Approximate values from a learned model for possibly hypothetical materials (not first-principles results)

Calculations on Ba3Fe2AcO9 (P63mc) with ML-r2SCAN+U yield a F_vib(600 K) of -97 meV per atom.
Calculations on triclinic Ac₃Ho₂Cr₂Bi₃S₁₁ (P-1) with ML-r2SCAN+rVV10 yield a F_vib(600 K) of -172 meV per atom.
Calculations on tetragonal Ti₃W₅Ir₂ (P4/mmm) with ML-DFT (r2SCAN) yield a F_vib(600 K) of -148 meV per atom.
With ML-r2SCAN+rVV10, we obtain for orthorhombic potassium trichlorocuprate(I) (Pnma) a F_vib(600 K) of -193 meV per atom.
With ML-DFT (r2SCAN), we obtain for monoclinic Sr₆GaIr₂O₁₂ (C2/m) a F_vib(600 K) of -85 meV per atom.
Calculations on Cs4KRb3Ge4Te4S8 (C2/c) with ML-r2SCAN+rVV10 yield a F_vib(600 K) of -219 meV per atom.
With ML-DFT (r2SCAN), we obtain for Cs2TiGeO5 (P4/nmm) a F_vib(600 K) of -99 meV per atom.
With ML-r2SCAN+U, we obtain for tetragonal FeGeAsO₆ (P4₂nm) a F_vib(600 K) of -5 meV per atom.
Calculations on hexagonal Nd₃MnInSe₇ (P6₃) with ML-DFT (r2SCAN) yield a F_vib(600 K) of -201 meV per atom.
With ML-DFT (r2SCAN), we obtain for tetragonal Ti₄RhBi₂ (I4/mcm) a F_vib(600 K) of -174 meV per atom.
Calculations on hexagonal TaSi₄N₇ (P6₃mc) with ML-DFT (r2SCAN) yield a F_vib(600 K) of 38 meV per atom.
Calculations on monoclinic Sr₂Ti₃O₈ (C2/m) with ML-DFT (r2SCAN) yield a F_vib(600 K) of -51 meV per atom.
Calculations on tetragonal RbNaSe (P4/nmm) with ML-r2SCAN+rVV10 yield a F_vib(600 K) of -220 meV per atom.
Calculations on Rb2Dy2MnAl6Cl28 (P4/mmm) with ML-r2SCAN+rVV10 yield a F_vib(600 K) of -163 meV per atom.
With ML-DFT (r2SCAN), we obtain for cubic Co₂Ni₄Sb₄Pd (F-43m) a F_vib(600 K) of -162 meV per atom.
With ML-r2SCAN+rVV10, we obtain for orthorhombic BiCuS₂ (Pnma) a F_vib(600 K) of -174 meV per atom.
Calculations on tetragonal Sr₂W₃O₈ (I4/mmm) with ML-r2SCAN+U yield a F_vib(600 K) of -59 meV per atom.
Calculations on triclinic Rb₂AgPS₄ (P-1) with ML-r2SCAN+rVV10 yield a F_vib(600 K) of -173 meV per atom.
With ML-r2SCAN+rVV10, we obtain for monoclinic AgZnInSe₃ (Cm) a F_vib(600 K) of -208 meV per atom.
With ML-DFT (r2SCAN), we obtain for rhombohedral BaSr₂Sb₂O₈ (R-3m) a F_vib(600 K) of -94 meV per atom.
Calculations on AgSe2Cu7 (P-1) with ML-DFT (r2SCAN) yield a F_vib(600 K) of -199 meV per atom.
With ML-r2SCAN+U+rVV10, we obtain for hexagonal RbNiI₃ (P6₃/mmc) a F_vib(600 K) of -278 meV per atom.
Calculations on orthorhombic CuMnCaS₄ (Imma) with ML-DFT (r2SCAN) yield a F_vib(600 K) of -123 meV per atom.
Calculations on orthorhombic LaNi₂HgN (Cmcm) with ML-DFT (r2SCAN) yield a F_vib(600 K) of -157 meV per atom.
With ML-DFT (r2SCAN), we obtain for Co3Pd (P63/mmc) a F_vib(600 K) of -128 meV per atom.
With ML-DFT (r2SCAN), we obtain for rhombohedral BiGe₃F₁₅ (R-3c) a F_vib(600 K) of -85 meV per atom.
Calculations on LaCa2Si2 (I4/mmm) with ML-DFT (r2SCAN) yield a F_vib(600 K) of -153 meV per atom.
With ML-r2SCAN+U, we obtain for ZnInCoWO6 (P1) a F_vib(600 K) of -64 meV per atom.
With ML-r2SCAN+U, we obtain for FeTaF6 (P-1) a F_vib(600 K) of -111 meV per atom.
With ML-r2SCAN+rVV10, we obtain for cubic SrCaAuAs (F-43m) a F_vib(600 K) of -234 meV per atom.
Calculations on triclinic Ni₂InWO₆ (P1) with ML-r2SCAN+U yield a F_vib(600 K) of -49 meV per atom.
Calculations on cubic AgZr₂S₄ (Fd-3m) with ML-DFT (r2SCAN) yield a F_vib(600 K) of -143 meV per atom.